ML-r²SCAN+D3 gives S-Si-As glass (23 at.% Si and 15 at.% As, balance S) (remark: a learned potential made the glass) an energy of formation (E_form) of -0.45 eV/atom.